Estimates, from a fitted model

Columns: ML-estimated mean atomic volume [Å³ per atom]; ML-estimated formation enthalpy per atom [eV atom⁻¹]; ML-estimated rigidity [GPa]
Sb2TeO2: 19.42 -1.0 34.1
S<sub>4</sub>Mo<sub>3</sub>N<sub>3</sub>Cl<sub>15</sub>O<sub>3</sub>: 24.0 -0.65 5.9
Na2Pd3Se4: 21.3 -0.63 13.4
LiVCl6 [R-3]: 22.3 -1.3 10.2
C<sub>12</sub>H<sub>12</sub>HfCl<sub>2</sub>O<sub>3</sub>: 11.69 -0.34 6.1
PrTaO<sub>4</sub>: 13.37 -3.5 71
CaCo0.92Al0.16Si1.728Ge0.192O6: 11.24 -2.9 65
Fe<sub>3</sub>Bi(SiO<sub>3</sub>)<sub>2</sub>O<sub>2</sub>I: 14.67 -2.0 35.4